Properties predicted by machine learning for materials that may not exist

Formula, Space group, Case, Functional, Work function [eV]
Al2 Cu1 Ni9, P4/mmm, (101) facet, ML-DFT-r2SCAN, 4.50
Ho2Se, Pnma, (201) surface, ML-DFT-r2SCAN, 3.15